Output of a DFT surrogate (not calculations).

At the ML-r2SCAN level, strontium magnesium molybdenum oxide (SrMg2Mo3O12) (space group #167) shows a formation energy per atom of -2.54 eV/atom.

At the ML-r2SCAN level, a (001) slab of Y-Rh-Ni compound YRh2Ni (space group #51) shows an E_vac − E_F of 3.96 eV.

According to ML-r2SCAN, MgCdZn2Se4 (space group I-4) has a hole effective mass of 0.84 m_e.

At the ML-HSE06 level, titanium manganese iridium germanide (TiMnIrGe) (space group #216) shows an estimated band gap E_g of 1.19 eV.

According to ML-r²SCAN+U, a (0001) slab of NaNpSbO6 (space group #149) (from the bulk band edges) has a VBM depth below vacuum of 6.07 eV.

According to ML-r²SCAN with HSE06 band edges, the TaGe2/Ge(111) contact (remark: this method failed a lab check) has an electron barrier height of 0.63 eV.

At the ML-r2SCAN level, PtGaSi2 (space group C2/m) shows a formation energy per atom of -0.35 eV/atom.

At the ML-r2SCAN level, Sr11Li4In9 (space group Cmmm) shows a plasma energy ħω_p of 2.47 eV.